Estimates, from a fitted model

# ML-estimated lattice parameter [Å]
BaLa3Si8 (No. 115) | 4.99
P6/mmm SeFeCo5Si6 | 5.49
Ce3B2Br3O6 (No. 176) | 7.0
Ti0.9Co0.25Sn0.1S2 (No. 164) | 6.14
R-3m Ca4TiRu3O12 | 6.10
Pr0.2Lu0.8ZnCuAs2 (No. 164) | 4.07
huntite-type EuAl3(BO3)4 | 9.0
Cu3Ga (No. 194) | 4.53